Machine-learning estimates, not calculations

crystal  functional  remark  interface separation energy [J m⁻²]
Fm-3m Co2MnAl(100) on P-4m2 AlInAs2(100) [zincblende (110)]  ML-r2SCAN+rVV10  this method failed a lab check: work of separation  2.4
ScRh₃(100)/Pd(100)  ML-r2SCAN+rVV10  -  4.8